Neural-network predictions for possibly hypothetical materials (not calculations):

Formula & Space group & System & Method & Remark & Formation energy with Fermi level at valence band top (charge +1) [eV] \\
\hline
Ba2P2TeO9 & P-1 & interstitial H, in the growth that favours it most & ML-r²SCAN with HSE06 band edges & further charges may be stable & -1.8 \\
As1 Ga1 Se3 & C2/m, no. 12 & Mg dopant on a Ga site (Mg$_{\mathrm{Ga}}$), at the allowed chemical potentials that minimize its formation energy & ML-r²SCAN+rVV10 with HSE06 band edges & further charges may be stable & 0.8 \\
SrCaP2 & P-62m & C on P's site, in the growth that favours it most & ML-r²SCAN+rVV10 with HSE06 band edges & further charges may be stable & 2.7 \\
Ag4 O5 U1 & I4/m, no. 87 & U monovacancy (V$_{\mathrm{U}}$), at the allowed chemical potentials that minimize its formation energy & ML-r²SCAN with HSE06 band edges & further charges may be stable & 5.4 \\
Ba2 Bi2 O5 & P2$_{1}$/c, no. 14 & F dopant on an O site (F$_{\mathrm{O}}$), at the allowed chemical potentials that minimize its formation energy & ML-r²SCAN with HSE06 band edges & further charges may be stable & -1.3 \\
K2 O4 W1 & C2/m, no. 12 & Cl dopant on an O site (Cl$_{\mathrm{O}}$), at the allowed chemical potentials that minimize its formation energy & ML-r²SCAN with HSE06 band edges & further charges may be stable & -1.6 \\
C1 S1 Y2 & R3m, no. 160 & C monovacancy (V$_{\mathrm{C}}$), at the allowed chemical potentials that minimize its formation energy & ML-r²SCAN+rVV10 with HSE06 band edges & further charges may be stable & -0.3 \\
Cd2 Ge1 P4 Si1 & I$\bar{4}$, no. 82 & Se dopant on a P site (Se$_{\mathrm{P}}$), at the allowed chemical potentials that minimize its formation energy & ML-r²SCAN with HSE06 band edges & further charges may be stable & -0.1 \\
Ge1 K2 Se3 & P$\bar{1}$, no. 2 & F dopant on a Se site (F$_{\mathrm{Se}}$), at the allowed chemical potentials that minimize its formation energy & ML-r²SCAN+rVV10 with HSE06 band edges & further charges may be stable & -0.2 \\
CdZnO2 & Cm & Li on Zn's site, in the growth that favours it most & ML-r²SCAN+rVV10 with HSE06 band edges & further charges may be stable & 1.7 \\
BaHgSe2 & Pmc21 & Nd on Ba's site, in the growth that favours it most & ML-r²SCAN+rVV10 with HSE06 band edges & further charges may be stable & -0.8 \\
Ag1 Cu1 O4 Sc2 & P$\bar{6}$m2, no. 187 & Mg dopant on a Cu site (Mg$_{\mathrm{Cu}}$), at the allowed chemical potentials that minimize its formation energy & ML-r²SCAN with HSE06 band edges & further charges may be stable & 1.2 \\
Gd3BiO6 & Cmc21 & interstitial H, in the growth that favours it most & ML-r²SCAN with HSE06 band edges & further charges may be stable & -1.0 \\
B1 Ba1 F2 Ga1 O3 & P6$_{3}$/m, no. 176 & Er dopant on a Ba site (Er$_{\mathrm{Ba}}$), at the allowed chemical potentials that minimize its formation energy & ML-r²SCAN with HSE06 band edges & further charges may be stable & -2.2 \\
Cu1 Ge2 P4 Zn1 & I$\bar{4}$, no. 82 & Sb dopant on a Ge site (Sb$_{\mathrm{Ge}}$), at the allowed chemical potentials that minimize its formation energy & ML-r²SCAN with HSE06 band edges & further charges may be stable & 0.4 \\
Ba3 In2 O6 & I4/mmm, no. 139 & I dopant on an O site (I$_{\mathrm{O}}$), at the allowed chemical potentials that minimize its formation energy & ML-r²SCAN with HSE06 band edges & further charges may be stable & 0.7 \\